# Machine-learning estimates for real and hypothetical materials

ML-HSE06 predicts that Rb₄SnTe₃ (space group I4/mcm, #140) has an estimated bandgap energy of 1.88 eV.
ML-HSE06 gives MgNiSrO4 (space group C2221) an estimated bandgap energy of 2.39 eV.
ML-HSE06 predicts that Ge₄H₂O₄Sn (space group P2₁/c, #14) has an estimated bandgap energy of 2.67 eV.
ML-HSE06 gives C₁₁H₆Cl₂FSb (space group P1̄, #2) an estimated bandgap energy of 3.42 eV.
an ML model of an optimally tuned hybrid with spin-orbit coupling predicts that ZnNiCr4S8 (space group F-43m) has an estimated bandgap energy of 1.45 eV.
ML-HSE06 predicts that Li₄CrTaO₆ (space group Ibam, #72) has an estimated bandgap energy of 4.46 eV.
ML-HSE06 predicts that Cs₃Bi(AsO₄)₂ (space group P3̄m1, #164) has an estimated bandgap energy of 4.39 eV.
ML-HSE06 predicts that C₁₆H₂₀F₂CuN₈O₆ (space group P1̄, #2) has an estimated bandgap energy of 3.97 eV.
ML-HSE06 gives N₁₇H₁₇FS₂ (space group P1̄, #2) an estimated bandgap energy of 4.04 eV.
an ML model of an optimally tuned hybrid with spin-orbit coupling predicts that GdTaTi₂Au₂O₁₀ (space group Imma, #74) has an estimated bandgap energy of 1.79 eV.
ML-GW (G0W0@r2SCAN) gives Ti₃CoO₇ (space group P2₁/m, #11) an estimated bandgap energy of 2.16 eV.
ML-HSE06 predicts that Li₄MgPN (space group Pca2₁, #29) has an estimated bandgap energy of 2.46 eV.
ML-HSE06 predicts that ordered Cd₀.₄Zn₀.₆Se (space group I4̄m2, #119) has an estimated bandgap energy of 1.91 eV.
ML-HSE06 predicts that Y₂ZnNiSe₅ (space group P1, #1) has an estimated bandgap energy of 1.34 eV.
ML-HSE06 predicts that Zr₁₆H₂₄CoN₆O₁₂ (space group P1̄, #2) has an estimated bandgap energy of 2.69 eV.
an ML model of an optimally tuned hybrid with spin-orbit coupling predicts that AgMgInSe3 (space group C2221) has an estimated bandgap energy of 2.12 eV.
ML-HSE06 gives KTiON (space group Pca2₁, #29) an estimated bandgap energy of 3.85 eV.
ML-HSE06 predicts that Ag2LaPuO2Se2 (space group P4mm) has an estimated bandgap energy of 1.90 eV.
ML-HSE06 predicts that KBiTeO₆ (space group P312, #149) has an estimated bandgap energy of 3.13 eV.
ML-HSE06 gives N₅H₈BaO₅ (space group P2₁/c, #14) an estimated bandgap energy of 3.94 eV.
ML-GW (G0W0@r2SCAN) predicts that Sr2GeP2 (space group P21/c) has an estimated bandgap energy of 1.34 eV.
an ML model of an optimally tuned hybrid with spin-orbit coupling predicts that In₄SnBi₂Te (space group I4̄2m, #121) has an estimated bandgap energy of 0.00 eV.
ML-HSE06 predicts that B₃₂H₃₂N₂O₄Te₄ (space group P1̄, #2) has an estimated bandgap energy of 2.85 eV.
ML-DD-r2SCANH with spin-orbit coupling gives SrCa₃Nb₂N₆ (space group Cc, #9) an estimated bandgap energy of 3.84 eV.
ML-HSE06 gives NiPtO₃ (space group Cmcm, #63) an estimated bandgap energy of 2.95 eV.
ML-HSE06 gives Ca₁₆Sn₁₅SiO₄₈ (space group P3₁, #144) an estimated bandgap energy of 4.25 eV.
ML-HSE06 predicts that Cr6Cu5Sb24Pd9 (space group R-3) has an estimated bandgap energy of 0.00 eV.
ML-HSE06 predicts that VGe₂SeS₃O₃ (space group P1̄, #2) has an estimated bandgap energy of 2.06 eV.
ML-HSE06 gives Sc₂AlIn₄GaO₁₂ (space group Cm, #8) an estimated bandgap energy of 3.63 eV.
ML-HSE06 predicts that Sr₃Lu₄Ti₂O₁₃ (space group R3, #146) has an estimated bandgap energy of 4.84 eV.
ML-HSE06 gives BaLa₂Ni₄Ga₂ (space group C2/m, #12) an estimated bandgap energy of 0.00 eV.
ML-DD-RSH-CAM with spin-orbit coupling gives CdCNO (space group Cm, #8) an estimated bandgap energy of 4.92 eV.